Crystal & Space group & System & Theory & Isotopically pure lattice thermal conductivity [W/(m K)] \\
\hline
rhombohedral CdZr$_{4}$(IO$_{4}$)$_{6}$ & R$\bar{3}$, rhombohedral & evaluated at temperature T = 300 K & ML-DFT-r2SCAN & 1.3 \\